Estimated by a model fitted to DFT

{"formula": "Pm-3m HoHg(100)/I4/mmm Hf3Te2(001) interface", "xc": "ML-estimated r²SCAN+rVV10", "work per unit area to separate the interface into two free surfaces [J/m^2]": 1.7}
{"formula": "P63/mmc C(0001) on F-43m CdSe(100)", "xc": "ML-estimated r²SCAN+rVV10", "remark": "this method failed a lab check: work of separation", "work per unit area to separate the interface into two free surfaces [J/m^2]": 0.3}
{"formula": "Pm-3m ScAl3(110)/Fm-3m VN(100) interface", "xc": "ML-estimated r²SCAN+rVV10", "work per unit area to separate the interface into two free surfaces [J/m^2]": 2.3}
{"formula": "P-4m2 Si3Ge(112) [diamond structure (110)]/P21/c LaTaO4(001) interface", "xc": "ML-estimated r²SCAN+rVV10", "work per unit area to separate the interface into two free surfaces [J/m^2]": 1.3}
{"formula": "Pnma Ca2Ge(001)/Cmc21 Rb2S3(110) interface", "xc": "ML-estimated r²SCAN+rVV10", "work per unit area to separate the interface into two free surfaces [J/m^2]": 1}
{"formula": "P63/mmc CrSb(10-10) on Pnma NiSi(001)", "xc": "ML-estimated r²SCAN+rVV10", "work per unit area to separate the interface into two free surfaces [J/m^2]": 2}
{"formula": "I4/mmm WSi2(110)/Pm-3m MgAu(111) interface", "xc": "ML-estimated r²SCAN+rVV10", "work per unit area to separate the interface into two free surfaces [J/m^2]": 2.5}
{"formula": "Sr(111) on NbSi2(0001) (C40 structure)", "xc": "ML-estimated r²SCAN+rVV10", "remark": "this method has passed no lab check, and failed one on pairs that react", "reversible work per unit area to separate the interface into two free surfaces [J/m^2]": 1.9}